A fitted model's guesses (not simulated directly)

Crystal, Symmetry, Case, Functional, Surface energy [J/m2]
strontium thiocyanate (Sr(SCN)2), "C2/c, #15", (100) surface, ML-DFT-r2SCAN, 0.19
(10-11) Ba1 Ti5 surface, "P6/mmm, #191", -, ML-DFT-r2SCAN, 1.04
(10-10) Al1 H6 Y1 surface, "R-3m, #166", -, ML-DFT-r2SCAN, 0.54
(0001) F3 K3 Mo2 O6 surface, "P63/mmc, #194", -, ML-DFT-r2SCAN, 0.21
barium monoaluminate (BaAl2O4), "R3c, #161", (0001) surface, ML-DFT-r2SCAN, 1.27
Bi2O3, C2/m, (001) surface, ML-r2SCAN+rVV10, 0.38
Rh3In2Bi, P6/mmm, (20-23) surface, ML-DFT-r2SCAN, 1.22
(100) O3 Ta1 V1 surface, "Fd-3m, #227", -, ML-DFT-r2SCAN, 1.21
(112) Ga3 Ir2 Pd1 surface, "P4/mmm, #123", -, ML-DFT-r2SCAN, 1.13
(121) Cl1 Cs3 Te1 surface, "Pnma, #62", -, ML-DFT-r2SCAN, 0.16
molybdenum monosulfide (MoS), "P-6m2, #187", (11-21) surface, ML-DFT-r2SCAN, 0.84
La4NbOs, C2/m, (310) surface, ML-DFT-r2SCAN, 0.69
(10-1) Li2 Mo3 S4 surface, "P-1, #2", -, ML-DFT-r2SCAN, 0.53
(103) C4 Ta3 Zr1 surface, "I41/amd, #141", -, ML-DFT-r2SCAN, 1.99
(10-1) Al2 At1 Ca2 Mn1 O13 Si3 surface, "P21/m, #11", -, ML-r2SCAN+U, 0.98
(100) Ge4 Mn1 Tc1 Zr2 surface, "F-43m, #216", -, ML-DFT-r2SCAN, 1.35